Machine-learning estimates, not calculations

According to surrogate HSE06, a complex of C on the Al sublattice and a single W atom replacing Al at nearest-neighbour separation in α-Al2O3 (remark: shallow levels aren't counted) has a depth of the 0/-2 level below the CBM of 2.7 eV.